Estimated by a model fitted to DFT

Task: estimate the estimated r2SCAN+rVV10 result for the TlCl(100)/rhombohedral LaAlO3(01-12) interface.
Answer: work of separation 1.1 J/m²